Values estimated by a neural network for real and hypothetical materials (not first-principles results):

Nb2CrIr9 (space group P4/mmm) was studied in ML-r2SCAN, where its volume equals 14.4 Å³/atom.